# Estimates from a network trained on simulations for possibly hypothetical materials

Rh2Ag (I4/mmm) was studied in ML-r2SCAN meta-GGA, where its Im ε$_{inter}$ at ħω = 2 eV equals 25.8.

Gd$_{2}$Al$_{14}$Zn$_{6}$Au (R$\bar{3}$) was studied in ML-r2SCAN meta-GGA, where its LSPR quality factor −ε′/ε″ (λ = 633 nm) equals 0.37.

Sc$_{2}$Te$_{9}$Pt$_{16}$W$_{6}$ (P$\bar{3}$1c) was studied in ML-r2SCAN meta-GGA, where its reflectance at 650 nm equals 49.5 %.

Within ML-r2SCAN meta-GGA, K$_{2}$Fe$_{2}$S$_{7}$ (C2/c) (at T = 300 K) is found to have a κ$_{lat}$ of 0.96 W/(m K).

SnNiO$_{2}$Br (C2/m) was studied in ML-r2SCAN+U, where its separation between the lowest conduction band and the next one of the same spin equals 0.76 eV.

Within ML-r2SCAN meta-GGA, LiMgTi$_{2}$Si$_{2}$ (P$\bar{1}$) is found to have a bulk resistivity times mean free path along the axis where the product is largest of 58 ×10⁻¹⁶ Ω m².

Within ML-r2SCAN meta-GGA, HfV$_{2}$Ru (Cm) is found to have an Im ε$_{inter}$ at ħω = 3 eV of 22.3.

Within ML-r2SCAN meta-GGA, Ti6Zn6In5Pd6 (Cm) is found to have a bulk resistivity times mean free path along the axis where the product is largest of 92 ×10⁻¹⁶ Ω m².